Estimates, from a fitted model

# ML-estimated lattice parameter c [Å]; ML-estimated elastic modulus [GPa]
Au0.5Pd0.5Te2 (No. 164) = 6.22, 64
Na3InCl6 (No. 163) = 17.54, 21.8
NaLaTe2 (No. 166) = 23.10, 40.4
KNdH2S2O9 (P3121) = 10.73, 49.7
Pr7Ni0.41Ge7.59In6 (No. 175) = 6.55, 86
Y3Ge6N11 (No. 100) = 7.05, 205
Hf0.6755Ti0.2895As0.068O1.967 (No. 141) = 11.37, 211
NaGaS2 (No. 140) = 8.09, 44.2
TlCu2Zr3S6 (No. 189) = 8.79, 81
GdMg2P2 (P-3m1) = 7.39, 115
Sm2Zr6CuCl17 (No. 87) = 12.10, 45.0
Hf(AuP)2 (No. 164) = 8.25, 115
Sr0.8Ca0.2TiO3 (No. 140) = 8.58, 255
Ir0.8Sn0.2O2 (No. 136) = 4.611, 250
MnRuSi (No. 189) = 3.506, 235
NaLa2N (P4/nmm) = 14.20, 35.7
Tb2Mn3Ag9P7 (P-6) = 4.112, 103
Nd0.2Sr1.8NiO4 (I4/mmm) = 19.59, 147
CoMn2O6Ta (No. 161) = 15.25, 174
SrFe2Si2 (No. 139) = 11.46, 141
RbTlS2 (No. 166) = 11.06, 31.1
Sr2NbPS6 (No. 87) = 9.85, 52
Ti2MnGa4 (No. 139) = 4.721, 182
Gd2Pt17 (No. 166) = 8.35, 194